Estimates for ideal, clean interfaces

- Hf2S(10-10) (P63/mmc)/Li2S(111) (Fm-3m): ML-estimated r2SCAN+rVV10 (remark: this method failed a lab check: work of separation) work of interfacial separation 0.48 J m-2
- SmRh(110) (Pm-3m)/Nb3S4(10-10) (P63/m): ML-estimated r2SCAN+rVV10 work of interfacial separation 2.24 J m-2